{"formula": "KSb₂O₅", "sg": "C2/m", "case": "(203̄) face", "xc": "ML-r2SCAN meta-GGA", "surface formation energy [J m-2]": 0.59}
{"formula": "ordered MgTe₀.₅Se₀.₅", "sg": "Cm", "case": "oxygen incorporated on the magnesium sublattice", "xc": "ML-r2SCAN+rVV10 with HSE06 band edges", "remark": "further charges may be stable", "(0/-) acceptor level above the valence band [eV]": 1.39}